Task: estimate the ML-r²SCAN result for Ru₁₉La₅P₁₂ (P6̄2m, no. 189).
Answer: Im ε_inter at ħω = 0.75 eV 36